Estimates for ideal, clean interfaces

{"compound": "TaN(100) (Fm-3m)/Mo3Ga(100) (Pm-3n) junction", "method": "ML-predicted r²SCAN+rVV10", "work of separation (WoS) [J m-2]": 3.4}
{"compound": "Cu(111)/TiO2-terminated BaTiO3(001)", "method": "ML-predicted r²SCAN+rVV10", "remark": "this method failed a lab check: a work of adhesion's change between two substrates", "interfacial cleavage energy [J m-2]": 1.2}